Learned estimates of DFT results for possibly hypothetical materials (not simulated directly):

MoOH2 (Immm) / ML-r2SCAN+U+rVV10 / maximum sphere-projected spin moment: 1.3 μ_B